Output of a DFT surrogate for known or invented materials (not first-principles results):

When antimony(III) telluride [No. 166] is calculated with ML-r²SCAN+rVV10 shifted to the HSE06 gap, the ordinary refractive index at 589 nm is 4.92.

We ran ML-r²SCAN+rVV10 shifted to the HSE06 gap on Pb2YUS6 [No. 146] and found that its ordinary refractive index at 589 nm is 2.98.

When RbLiAgPS4 [No. 82] is calculated with ML-r²SCAN shifted to the HSE06 gap, the ordinary refractive index at 589 nm is 2.22.

When Ag2OsF6 [No. 128] is calculated with ML-r²SCAN shifted to the HSE06 gap, the ordinary refractive index at 589 nm is 1.75.